Ca3NbO6 (R-3, rhombohedral) | ML-r2SCAN meta-GGA | bulk modulus B: 105 GPa
NaIn3F6 (Fm-3m, cubic), F-site vacancy (V(F)) | ML-HSE06 hybrid DFT (remark: further charges may be stable) | (0/-1) charge transition level above the VBM: 2.72 eV
CsRbNpS3 (C2/c), (11-3) surface, from the bulk band edges | ML-HSE06 hybrid DFT | ionisation energy: 4.71 eV
Li2Ca6AgSb3S12 (P21, monoclinic) | ML-r2SCAN meta-GGA (remark: without LO-TO splitting) | highest optical phonon frequency at Γ: 370 cm-1
Zr2Sc3Ti3Al2Cu5Tc5 (P-1, triclinic) | ML-r2SCAN meta-GGA | formation energy per atom: -0.37 eV atom⁻¹
TaOF3 (Cmcm) | ML-r²SCAN+rVV10 | hole effective mass mh*: 1.80 m0
single-layer BiOBr on a Td-WTe2 electrode | ML-r²SCAN+rVV10 | work of separation without relaxation: 0.21 J/m2
amorphous Te0.37Bi0.31Al0.25Ti0.07O1.72 | ML-r²SCAN with HSE06's shift (remark: a learned potential made the glass; this method failed a lab check) | predicted Tauc gap: 3.71 eV
single-layer ZrS3 on a Pd (110) electrode | ML-r²SCAN+rVV10 | work of separation without relaxation: 2.25 J/m2
HfSi2/diamond (111) metal-semiconductor junction | ML-r²SCAN with HSE06 band edges (remark: this method failed a lab check) | Schottky barrier height for electrons: 3.98 eV
AlxGa1−xSb (x = 0.375)/Al0.5Ga0.5As0.4375Sb0.5625 heterojunction (substrate: Hg0.0625Cd0.9375S(001)) | ML-HSE06 + SOC (remark: this method failed a lab check) | Ev(Al0.375Ga0.625Sb) - Ev(Al0.5Ga0.5As0.4375Sb0.5625): 0.47 eV
LiTaO2 (P63/mmc, hexagonal) | ML-r2SCAN meta-GGA | εs: 14.0
Zn (0001) in contact with HfSiO4 (100) (zircon structure) | ML-r²SCAN+rVV10 with HSE06 band edges | Schottky barrier height for electrons: 2.09 eV
Ca2MgP2 (Pmn21, orthorhombic), P-site vacancy (V(P)) | ML-HSE06 hybrid DFT (remark: further charges may be stable) | (0/-1) charge transition level above the VBM: 2.08 eV
Rb2CaGeO4 (I-42m, tetragonal) | ML-r²SCANh | εs: 8.3
ZrZn2/β-Ga2O3 (001) metal-semiconductor junction | ML-r²SCAN with HSE06 band edges (remark: this method failed a lab check) | Schottky barrier height for electrons: -0.01 eV
BaSi/Ge (100) metal-semiconductor junction | ML-r²SCAN with HSE06 band edges (remark: this method failed a lab check) | Schottky barrier height for electrons: 0.47 eV
RbSrCdBr5 (C2/c) | ML-HSE06 hybrid DFT | ion-clamped dielectric constant: 2.81
Ni(ClO4)2 (R-3, rhombohedral) | ML-r²SCAN+U | modulus of rigidity (G): 20.9 GPa
CaMoO4 (I41/a, tetragonal), Nb substituting for Mo (Nb(Mo)), at the defect's most favorable μ limit | ML-r²SCAN with HSE06 band edges (remark: further charges may be stable) | formation energy (EF = Eg/2): 1.43 eV
Li7Mn16O32 (P1) | ML-r²SCAN+U | electron effective mass: 4.6 m0
amorphous Hf0.55Al0.33Sc0.12O1.78 | ML-r²SCAN with HSE06's shift (remark: a learned potential made the glass; this method failed a lab check) | predicted Tauc gap: 5.64 eV
Pnnm RuSb2(110) on P63/mmc LiO(10-12), fit 3 | ML-r²SCAN+rVV10 with HSE06 band edges | Ev(RuSb2) - Ev(LiO): 1.80 eV
Y3MgSn2C5 (Immm, orthorhombic), (121) surface plane | ML-RPBE | work function Φ: 3.32 eV